Machine-learning estimates, not calculations

compound & method & remark & work of separation [J/m²] \\
\hline
CuAu(101) on HfGeO4(001) (scheelite structure) & ML-estimated r²SCAN+rVV10 & this method failed a lab check: a work of adhesion's change between two substrates & 0.75 \\
tetragonal Ti5Se4(110)/L12 HfIr3(100) stack & ML-estimated r²SCAN+rVV10 & - & 2.73 \\
monoclinic LaTaO4(100)/orthorhombic BaZnF4(110) stack & ML-estimated r²SCAN+rVV10 & - & 1.49 \\
cubic Pd3Sn(111)/orthorhombic Rb2P3(001) stack & ML-estimated r²SCAN+rVV10 & this method failed a lab check: work of separation & 0.57 \\
orthorhombic AuSn4(001)/cubic LaSn3(111) stack & ML-estimated r²SCAN+rVV10 & - & 1.23 \\
Fm-3m Au(100) on Im-3m Nb(111) & ML-estimated r²SCAN+rVV10 & - & 3.81 \\
P63/mmc Ti2AlN(0001) on Im-3 IrSb3(110) & ML-estimated r²SCAN+rVV10 & this method failed a lab check: work of separation & 3.39 \\
L12 ScRh3(110)/cubic CdTe(110) stack & ML-estimated r²SCAN+rVV10 & this method failed a lab check: work of separation & 2.09 \\
L12 NbIr3(110)/orthorhombic CuTe(001) stack & ML-estimated r²SCAN+rVV10 & - & 2.01 \\
perovskite KMgH3(110)/orthorhombic MoO3(100) stack & ML-estimated r²SCAN+rVV10 & - & 0.58 \\
bct Pa(110)/tetragonal CuGaS2(101) stack & ML-estimated r²SCAN+rVV10 & this method failed a lab check: work of separation & 2.42 \\
I4/m Nb5Te4(100) on I41/amd TiO2(101) & ML-estimated r²SCAN+rVV10 & this method failed a lab check: work of separation & 0.61 \\
cubic ThN(111)/cubic La(111) stack & ML-estimated r²SCAN+rVV10 & - & 2.54 \\
trigonal Ag2BaS2(0001)/rhombohedral Cs2O(0001) stack & ML-estimated r²SCAN+rVV10 & - & 0.37 \\
cubic ScAl3(100)/cubic YPt3(111) stack & ML-estimated r²SCAN+rVV10 & - & 3.68 \\
fluorite-type NiSi2(111)/orthorhombic Y4C5(010) stack & ML-estimated r²SCAN+rVV10 & - & 3.19 \\
cubic BaO(100)/cubic CaF2(111) stack & ML-estimated r²SCAN+rVV10 & - & 0.31 \\
cubic Nb3Ge(100)/cubic NaF(100) stack & ML-estimated r²SCAN+rVV10 & this method failed a lab check: work of separation & 0.64 \\
cubic NbO(100)/cubic PbSe(100) stack & ML-estimated r²SCAN+rVV10 & this method failed a lab check: work of separation & 1.92 \\
cubic LaPt2(111)/cubic YPt3(100) stack & ML-estimated r²SCAN+rVV10 & - & 4.11 \\
Pbcn Mo2C(111) on Pna21 BeSiN2(010) & ML-estimated r²SCAN+rVV10 & this method failed a lab check: work of separation & 2.56 \\
trigonal MgI2(0001)/Ruddlesden-Popper Ba2ZrS4(001) stack & ML-estimated r²SCAN+rVV10 & - & 0.24 \\
hexagonal Re(10-10)/cubic CdTe(110) stack & ML-estimated r²SCAN+rVV10 & this method failed a lab check: work of separation & 1.84 \\
orthorhombic YGe(111)/cubic YIr2(110) stack & ML-estimated r²SCAN+rVV10 & - & 3.24 \\
Pnma BiCuS2(001) on Pc Ag2ZnSiS4(010) & ML-estimated r²SCAN+rVV10 & - & 0.73 \\
La(001)/YVO4(100) interface & ML-estimated r²SCAN+rVV10 & this method failed a lab check: a work of adhesion's change between two substrates & 1.64 \\
hexagonal AlB2(10-11)/cubic CsBr(110) stack & ML-estimated r²SCAN+rVV10 & this method failed a lab check: work of separation & 0.37 \\
AlB2-type YSi2(11-20)/hexagonal Ti2AlC(0001) stack & ML-estimated r²SCAN+rVV10 & - & 3.2 \\
cubic ScS(100)/fcc Cu(111) stack & ML-estimated r²SCAN+rVV10 & - & 1.62 \\
monoclinic Pt3Si(10-1)/tetragonal Sr3Ti2O7(001) stack & ML-estimated r²SCAN+rVV10 & this method failed a lab check: work of separation & 1.77 \\
Pm-3m BaMoO3(111) on P6222 TaGe2(0001) & ML-estimated r²SCAN+rVV10 & - & 2.93 \\
hexagonal Pm(0001)/antifluorite K2Te(111) stack & ML-estimated r²SCAN+rVV10 & this method failed a lab check: work of separation & 0.53 \\